Estimates, from a fitted model

For each compound: ML-estimated energy of formation [eV/atom]; ML-estimated volume per atom [Å³/atom]
Cs$_9$LaPu$_2$Se$_{10}$ = -1.63 40.0
Am2Co3Br6Cl6 = -1.44 26.9
PrPoCl = -1.96 28.8
O$_9$Sr$_3$U$_2$ = -3.44 15.30
ThAg$_3$ = -0.16 21.3
NpTa6C6 = -0.68 12.40
Th$_5$S$_3$ = -1.54 25.6
UZnO$_4$ = -2.77 12.89
Pa$_3$Br$_8$ (R-3m) = -1.67 31.0
CaUO$_4$ = -3.44 13.30
Po$_{0.08}$Sn$_{0.92}$Br$_2$ = -0.83 31.8
U$_2$GeH$_4$O$_{10}$ = -2.24 12.77
LaPaS4 = -2.08 23.0
PoH2 = 0.11 20.9
PuSi2S6 = -1.19 23.1
CuPo = -0.01 24.5
TiUO$_4$ (I4$_1$/amd) = -3.52 12.79
Sn4U = -0.28 25.6
Y$_{2.99}$Th$_{0.01}$In$_5$O$_{12}$ (Ia-3d) = -2.69 13.41
K$_2$PaCl$_6$ = -2.29 29.7
UNiTe$_3$ = -0.68 25.6